A fitted model's guesses for known or invented materials

When the Hf-ended SrHfO3(101) (orthorhombic perovskite structure)–Au(111) interface is calculated with ML-r²SCAN+rVV10 with HSE06 band edges, the electron barrier is 3.3 eV.